Within ML-r²SCAN+rVV10, C₂H₆O₆Zn (space group No. 14) (remark: without LO-TO splitting) is found to have a top optical phonon of 3586 cm-1.
Pa₂As₂C₃ (space group No. 58) was studied in ML-r2SCAN (remark: without LO-TO splitting), where its top optical phonon equals 1322 cm-1.